Compound	Space group	System	Theory	Remark	Result
CdCaK₂P₂	Ibam, No. 72	K/Cd site exchange, charge: 0	ML-r²SCAN	-	site-exchange energy for two neighboring atoms 1.5 eV
CrGeTcO₆(100) slab	Cmmm, No. 65	-	ML-r²SCAN	-	ionization energy 6.2 eV
NiCo₃(100) slab	Pm-3m, No. 221	-	ML-r²SCAN	-	surface energy γ 2.6 J/m²
amorphous 87.7HfO₂–7La₂O₃–5.3SiO₂ (mol%)	-	-	ML-r²SCAN with HSE06's shift	a learned potential made the glass; this method failed a lab check	predicted Tauc band gap 5.6 eV
β-Ga2O3/β-AlGaO3 on β-In0.25Ga1.75O3(−201)	-	-	an ML model of a dielectric-dependent hybrid with spin–orbit coupling	this method failed a lab check	VBO (β-Ga₂O₃ relative to β-AlGaO₃) 0.2 eV
KRb₃Cs₄Br₈	R-3m, No. 166	-	ML-r²SCAN+rVV10	-	electron effective mass 0.4 m_e
Hg₂BaF₆	I4/mmm, No. 139	-	ML-r²SCAN+U	-	compression modulus 80 GPa
MgO(100)/CdZnTe₂(112) [zincblende (110)] heterojunction	-	-	ML-r²SCAN+rVV10 with HSE06 band edges	-	VBO (MgO relative to CdZnTe₂) -1.3 eV